Machine-learning estimates, not calculations

trigonal BaMg2As2(0001) with a hexagonal Hf(0001) overlayer / ML-estimated r²SCAN+rVV10 (remark: this method failed a lab check: work of separation) / ideal work of separation (W_sep) 1.55 J/m2
B2 HoHg(100) with an α-Ti3SiC2(0001) overlayer / ML-estimated r²SCAN+rVV10 / ideal work of separation (W_sep) 3.59 J/m2
α-Al(111) with a hexagonal NdGa2(10-11) overlayer / ML-estimated r²SCAN+rVV10 / ideal work of separation (W_sep) 1.9 J/m2
monoclinic La2Si2O7(011) with a cubic ZrRu(110) overlayer / ML-estimated r²SCAN+rVV10 (remark: this method failed a lab check: work of separation) / ideal work of separation (W_sep) 1.39 J/m2
cubic AuZn(111) with a NiAs-type RhTe(10-10) overlayer / ML-estimated r²SCAN+rVV10 / ideal work of separation (W_sep) 1.5 J/m2
Ir(001) on N-ended MoN(11−20) (δ-MoN structure) / ML-estimated r²SCAN+rVV10 (remark: this method has passed no lab check, and failed one on pairs that react) / separation work 2.75 J/m2
cubic antiperovskite Sr3BiN(110) with an α-V3S(110) overlayer / ML-estimated r²SCAN+rVV10 (remark: this method failed a lab check: work of separation) / ideal work of separation (W_sep) 1.22 J/m2
tetragonal SnO2(110) with an orthorhombic KAs(001) overlayer / ML-estimated r²SCAN+rVV10 / ideal work of separation (W_sep) 1.03 J/m2
Fm-3m Ir2P(100) on Pm-3m YAg(100) / ML-estimated r²SCAN+rVV10 / ideal work of separation (W_sep) 4.83 J/m2
D019 Ti3Al(0001) with a β-Co(111) overlayer / ML-estimated r²SCAN+rVV10 / ideal work of separation (W_sep) 4.79 J/m2
orthorhombic LaScO3(001) with a tetragonal Ga2AsP(001) [zincblende (100)] overlayer / ML-estimated r²SCAN+rVV10 / ideal work of separation (W_sep) 1.23 J/m2
K(110) on NaTaO3(010) (orthorhombic perovskite structure) / ML-estimated r²SCAN+rVV10 (remark: this method failed a lab check: a work of adhesion's change between two substrates) / separation work 0.7 J/m2
Mo(110)/V-terminated V2AlC(0001) (211 MAX type) interface / ML-estimated r²SCAN+rVV10 (remark: this method has passed no lab check, and failed one on pairs that react) / separation work 5.88 J/m2
corundum-type Mg4Nb2O9(0001) with a CsCl-type YAg(111) overlayer / ML-estimated r²SCAN+rVV10 (remark: this method failed a lab check: work of separation) / ideal work of separation (W_sep) 2.2 J/m2
tetragonal KrF2(112) with a tetragonal NbRu(101) overlayer / ML-estimated r²SCAN+rVV10 (remark: this method failed a lab check: work of separation) / ideal work of separation (W_sep) 6 J/m2
La(111) on NiGe(011) (MnP structure) / ML-estimated r²SCAN+rVV10 (remark: this method has passed no lab check, and failed one on pairs that react) / separation work 3.05 J/m2
cubic ScPt(111) with a hexagonal Ru(10-11) overlayer / ML-estimated r²SCAN+rVV10 / ideal work of separation (W_sep) 3.77 J/m2
cubic YSe(100) with a MAX-phase Zr2InN(0001) overlayer / ML-estimated r²SCAN+rVV10 / ideal work of separation (W_sep) 1.94 J/m2
tetragonal ZnF2(100) with a tetragonal Nb5Si3(110) overlayer / ML-estimated r²SCAN+rVV10 (remark: this method failed a lab check: work of separation) / ideal work of separation (W_sep) 1.87 J/m2
ζ-Fe2N-type W2C(010) with a cubic Ir(100) overlayer / ML-estimated r²SCAN+rVV10 / ideal work of separation (W_sep) 5.98 J/m2
Pm-3m HfIr3(110) on Pbam Y4C5(100) / ML-estimated r²SCAN+rVV10 / ideal work of separation (W_sep) 3.37 J/m2
bct In(001) with a hexagonal WC(10-10) overlayer / ML-estimated r²SCAN+rVV10 / ideal work of separation (W_sep) 2.07 J/m2
cubic PbF2(111) with an orthorhombic PtGe(101) overlayer / ML-estimated r²SCAN+rVV10 (remark: this method failed a lab check: work of separation) / ideal work of separation (W_sep) 0.57 J/m2
cubic CdS(110) with a rhombohedral RbLaS2(10-14) overlayer / ML-estimated r²SCAN+rVV10 / ideal work of separation (W_sep) 0.67 J/m2
hexagonal Ta2GaC(0001) with a full-Heusler Co2FeAl(110) overlayer / ML-estimated r²SCAN+rVV10 / ideal work of separation (W_sep) 5.13 J/m2
Immm V3B4(001) on Pm-3m UO3(100) / ML-estimated r²SCAN+rVV10 (remark: this method failed a lab check: work of separation) / ideal work of separation (W_sep) 3.39 J/m2
cubic CaTe(100) with an orthorhombic PtO2(010) overlayer / ML-estimated r²SCAN+rVV10 / ideal work of separation (W_sep) 1.48 J/m2
cubic KZnF3(100) with a cubic V3Ge(100) overlayer / ML-estimated r²SCAN+rVV10 (remark: this method failed a lab check: work of separation) / ideal work of separation (W_sep) 1.72 J/m2
Cmcm DyCl3(021) on P-3m1 Cs2PtC2(10-10) / ML-estimated r²SCAN+rVV10 / ideal work of separation (W_sep) 0.4 J/m2
I4/mcm Nb5Si3(101) on P-31m PbSb2O6(10-11) / ML-estimated r²SCAN+rVV10 (remark: this method failed a lab check: work of separation) / ideal work of separation (W_sep) 2.91 J/m2
monoclinic CaGa4O7(110) with a scheelite-type CaWO4(101) overlayer / ML-estimated r²SCAN+rVV10 / ideal work of separation (W_sep) 1.02 J/m2
CuZn(110) on B-ended MgB2(10−14) (aluminium diboride structure) / ML-estimated r²SCAN+rVV10 (remark: this method has passed no lab check, and failed one on pairs that react) / separation work 2.1 J/m2